amorphous (TiO2)0.74(GeO2)0.26 by ML-r2SCAN+rVV10 (remark: a learned potential made the glass) → E-modulus 100 GPa
amorphous (Al2O3)0.43(Nb2O5)0.325(TiO2)0.246 by ML-r2SCAN+rVV10 (remark: a learned potential made the glass) → E-modulus 114 GPa
amorphous Sr oxynitride with 72% N by ML-r2SCAN+rVV10 (remark: a learned potential made the glass) → E-modulus 35.3 GPa
amorphous Sb17Te33S50 by ML-r2SCAN+rVV10 (remark: a learned potential made the glass) → E-modulus 18.8 GPa
amorphous Si12As32Sb27Te29 by ML-r2SCAN+rVV10 (remark: a learned potential made the glass) → E-modulus 25.9 GPa
amorphous Si0.72Zr0.28O1.455N0.364 by ML-r2SCAN+rVV10 (remark: a learned potential made the glass) → E-modulus 99 GPa
amorphous Al40Sb36Zn24 oxide by ML-r2SCAN+rVV10 (remark: a learned potential made the glass) → E-modulus 116 GPa
amorphous (TeO2)0.817(B2O3)0.142(Y2O3)0.041 by ML-r2SCAN+rVV10 (remark: a learned potential made the glass) → E-modulus 47.0 GPa
amorphous Y3Sb65Te27Se5 by ML-r2SCAN+rVV10 (remark: a learned potential made the glass) → E-modulus 26.9 GPa
amorphous (CaO)0.736(Sc2O3)0.149(SiO2)0.115 by ML-r2SCAN+rVV10 (remark: a learned potential made the glass) → E-modulus 84 GPa
amorphous Sn66Ga21S10Zn3 oxide by ML-r2SCAN+rVV10 (remark: a learned potential made the glass) → E-modulus 117 GPa
amorphous (SiO2)0.724(B2O3)0.149(CaO)0.126 by ML-r2SCAN+rVV10 (remark: a learned potential made the glass) → E-modulus 54 GPa
amorphous Y61P25Ti14 oxide by ML-r2SCAN+rVV10 (remark: a learned potential made the glass) → E-modulus 97 GPa
amorphous (TiO2)0.695(In2O3)0.198(ZrO2)0.108 by ML-r2SCAN+rVV10 (remark: a learned potential made the glass) → E-modulus 119 GPa
amorphous Ca56Ti21B23 by ML-DFT-r2SCAN (remark: a learned potential made the glass; the modulus is about 15% above a fully relaxed glass's) → E-modulus 26.7 GPa
amorphous Si21P36N43 (ρ = 2.360 g/cm³) by ML-r2SCAN+rVV10 (remark: a learned potential made the glass) → E-modulus 131 GPa
amorphous Al60Ti23Hf10La7 oxide by ML-r2SCAN+rVV10 (remark: a learned potential made the glass) → E-modulus 140 GPa
amorphous Al65Si31Te4 oxide by ML-r2SCAN+rVV10 (remark: a learned potential made the glass) → E-modulus 112 GPa
amorphous W61Si33P6 by ML-DFT-r2SCAN (remark: a learned potential made the glass; the modulus is about 15% above a fully relaxed glass's) → E-modulus 225 GPa
amorphous Si50B9C25H16 (at.%, ρ = 2.181 g/cm³) by ML-r2SCAN+rVV10 (remark: a learned potential made the glass) → E-modulus 124 GPa
amorphous Ge12Si53Te14Se21 by ML-r2SCAN+rVV10 (remark: a learned potential made the glass) → E-modulus 49.6 GPa
amorphous (ZrO2)0.67(HfO2)0.249(La2O3)0.081 by ML-r2SCAN+rVV10 (remark: a learned potential made the glass) → E-modulus 129 GPa
amorphous (In2O3)0.405(B2O3)0.122(CaO)0.244(TiO2)0.229 by ML-r2SCAN+rVV10 (remark: a learned potential made the glass) → E-modulus 94 GPa
amorphous Mo47Cu10Si20P23 by ML-DFT-r2SCAN (remark: a learned potential made the glass; the modulus is about 15% above a fully relaxed glass's) → E-modulus 178 GPa
amorphous Co45Ta13B42 by ML-DFT-r2SCAN (remark: a learned potential made the glass; the modulus is about 15% above a fully relaxed glass's) → E-modulus 239 GPa
amorphous P3Te39Se58 by ML-r2SCAN+rVV10 (remark: a learned potential made the glass) → E-modulus 15.6 GPa
amorphous Ga6Te77Se17 by ML-r2SCAN+rVV10 (remark: a learned potential made the glass) → E-modulus 19.2 GPa
amorphous Y18Sb23Te23S36 by ML-r2SCAN+rVV10 (remark: a learned potential made the glass) → E-modulus 31.2 GPa
amorphous P79C21 at 2.161 g/cm³ by ML-r2SCAN+rVV10 (remark: a learned potential made the glass) → E-modulus 83 GPa
amorphous (TiO2)0.45(SiO2)0.367(Ta2O5)0.095(Nb2O5)0.089 by ML-r2SCAN+rVV10 (remark: a learned potential made the glass) → E-modulus 80 GPa
amorphous Ti22As32Se46 by ML-r2SCAN+rVV10 (remark: a learned potential made the glass) → E-modulus 30.3 GPa
amorphous Fe70Zr13P17 by ML-DFT-r2SCAN (remark: a learned potential made the glass; the modulus is about 15% above a fully relaxed glass's) → E-modulus 137 GPa